Estimated by a model fitted to DFT

Compound, Theory, Remark, Work of separation [J/m²]
VRh3(100) [Pm-3m]/indium nitride (11-20) [P63mc] stack, surrogate r2SCAN+rVV10, this method failed a lab check: work of separation, 3.36
P63/mmc Ti2GaC(0001) on Pnma ZrGe(001), surrogate r2SCAN+rVV10, -, 3.61
P-3m1 SiTe2(10-10) on P63mc Ru7B3(0001), surrogate r2SCAN+rVV10, -, 3.76
yttrium tetraboride (100) [P4/mbm]/samarium(0001) [P63/mmc] stack, surrogate r2SCAN+rVV10, -, 2.68
thorium monotelluride (111) [Pm-3m]/strontium fluoride (111) [Fm-3m] stack, surrogate r2SCAN+rVV10, this method failed a lab check: work of separation, 0.67
Ti6O(10-10) [P-31c]/YCo5(10-10) [P6/mmm] stack, surrogate r2SCAN+rVV10, -, 5.16
MnIr(110) [P4/mmm]/ditungsten carbide (101) [Pbcn] stack, surrogate r2SCAN+rVV10, -, 4.49
SrNb4O6(001) [P4/mmm]/palladium(111) [Fm-3m] stack, surrogate r2SCAN+rVV10, -, 2.07